Estimates from a network trained on simulations (not first-principles results).

BaVHgNF7 (space group C2/m, monoclinic)
functional: ML-r²SCAN
bulk modulus: 38.0 GPa

CdGa2O2 (space group P21/c), (010) surface
functional: ML-r²SCAN
surface energy: 0.65 J/m²

NaTeO3 (space group R-3), (0001) surface
functional: ML-r²SCAN
ionization potential: 4.85 eV

tungsten(110) (Im-3m) on a Pd2Ge(11-21) (P-62m) substrate
functional: ML-r2SCAN+rVV10
remark: this method failed a lab check
work of separation: 4.05 J/m²

Al0.9375In0.0625As/Ga0.5Al0.5As interface, pseudomorphic on Ge(110)
functional: ML-HSE06 + spin-orbit coupling
remark: this method failed a lab check
hole barrier from the first layer into the second: -0.20 eV

arsenic(0001) contact to 1L platinum disulfide
functional: ML-r2SCAN+rVV10
unrelaxed work of separation: 0.28 J/m²

NaBaHfNbO6 (space group F-43m, cubic)
functional: ML-r²SCAN
shear modulus: 106 GPa

P-62m SrP(10-10) on Fd-3m Si(110)
functional: ML-r2SCAN+rVV10 with HSE06 band edges
valence offset (film less substrate): -0.28 eV

C20H14MgN16S2 (space group P3_1, trigonal)
functional: ML-r2SCAN+rVV10
mean electron mass: 8.7 electron masses

a-SiCaOxNy (Si:Ca = 97:3, O:N = 73:27)
functional: ML-r2SCAN+rVV10
remark: a learned potential made the glass
formation energy: -2.37 eV/atom

Sc5Mg4Sb (space group P4/mmm, tetragonal)
functional: ML-r²SCAN
plasma frequency: 2.82 eV

Zr3Co2 (space group P4/mbm)
functional: ML-r²SCAN
resistivity at 300 K: 122 μΩ cm

CsTbS2 (space group R-3m, rhombohedral)
functional: ML-r2SCAN+rVV10
remark: without LO-TO splitting
top optical phonon: 275 cm⁻¹

SrTi0.25Sn0.75O3/lead titanate interface, pseudomorphic on LSAT(001)
functional: an ML model of a dielectric-dependent hybrid + spin-orbit coupling
remark: this method failed a lab check
hole barrier from the first layer into the second: -1.71 eV

a-Sn0.78Ti0.22O2
functional: ML-r2SCAN+rVV10
remark: a learned potential made the glass
density: 6.06 g/cm³

Ca5In2Sb6 (space group Pbam, orthorhombic)
functional: ML-r2SCAN+rVV10
predicted band gap: 0.28 eV

Cs6Mg2AlSb7 (space group C2/c, monoclinic), (10-1)-oriented surface
functional: an ML model of the study of adsorption in HSE06 (starting from r2SCAN's structures)
adsorption energy of CO by HSE06: -0.20 eV

silicon carbide (SiC) (space group R-3m, rhombohedral), hydrogen interstitial
functional: ML-HSE06
remark: further charges may be stable
transition level above valence band (+1/0): 1.84 eV

Mg2Au6Al (space group P42/mnm), neutral Mg vacancy, Mg-rich
functional: ML-r²SCAN
defect formation energy: 1.77 eV

NiPd2CuAu4 (space group P4/mmm, tetragonal), (112)-oriented surface
functional: ML-PBEsol
work function: 5.22 eV

C12H17BrO2 (space group P-1)
functional: ML-r2SCAN+rVV10
energy of formation: -0.19 eV per atom

YZn3As3 (space group R-3)
functional: ML-r²SCAN
mean electron mass: 0.50 electron masses

Cs2K3Sn5Bi5I30 (space group P312, trigonal)
functional: ML-r2SCAN+rVV10
hole mass: 2.52 m_e

Pt(001) on BaO-ended BaZrO3(001) (cubic perovskite structure)
functional: ML-r2SCAN+rVV10
remark: this method failed a lab check
work of separation: 1.32 J/m²